Properties predicted by machine learning for materials that may not exist.

## AlSi3 gate on a-ZrO2, with 7 O/nm² at the interface
ML-DFT (r2SCAN) results
remark: a learned potential made the glass; this method failed a lab check
WF_eff: 3.7 eV

## crystalline Ti3Mo on amorphous ZrO2
ML-DFT (r2SCAN) results
remark: a learned potential made the glass; this method failed a lab check
WF_eff: 3.6 eV